# Neural-network predictions for known or invented materials (not simulated directly)

| Compound | Functional | Remark | Valence band discontinuity ΔE_v (positive if higher in the first layer) [eV] |
|---|---|---|---|
| In₀.₀₆₂₅Ga₀.₉₃₇₅P₀.₅₆₂₅Sb₀.₄₃₇₅/MgSe₀.₁₂₅S₀.₈₇₅ heterojunction, pseudomorphic on Si₀.₅Ge₀.₅(001) | ML-HSE06+SOC | this method failed a lab check | 2.54 |
| In0.125Ga0.875As0.6875P0.3125/Ge0.9375Sn0.0625 on Ge(110) | ML-HSE06+SOC | this method failed a lab check | -0.82 |